{"formula": "Y2MgSc3", "sg": "P6222", "xc": "ML-r²SCAN", "shear modulus [GPa]": 27}
{"formula": "Mn5Fe2Si3Os6", "sg": "I-4", "xc": "ML-r²SCAN", "bulk modulus B [GPa]": 213}
{"formula": "SrRhAgGe", "sg": "P4/nmm", "xc": "ML-r²SCAN", "formation enthalpy [eV/atom]": -0.5}
{"formula": "Mn2ZrC2", "sg": "Immm", "xc": "ML-PBEsol", "bulk resistivity at room temperature [μΩ·cm]": 37}
{"formula": "monolayer BiOI on Nb2CS2", "xc": "ML-r²SCAN+rVV10 with HSE06 band edges", "remark": "this method failed a lab check", "n-type SBH [eV]": 0.9}
{"formula": "ZrCuSnAs", "sg": "C2/m", "case": "(101) surface", "xc": "ML-RPBE", "Ead of H using RPBE [eV]": -0.2}
{"formula": "InAlAs (In fraction 0.1875)/Zn0.375Cd0.1875Mg0.4375S0.4375Se0.5625 interface, (001) orientation, at the in-plane lattice constant of InP", "xc": "ML-HSE06+SOC", "remark": "this method failed a lab check", "conduction-band edge of Zn0.375Cd0.1875Mg0.4375S0.4375Se0.5625 above that of In0.1875Al0.8125As [eV]": -0.2}
{"formula": "a-P0.66La0.34O2.16", "xc": "ML-r²SCAN+rVV10", "remark": "a learned potential made the glass", "ρ [g cm⁻³]": 3.9}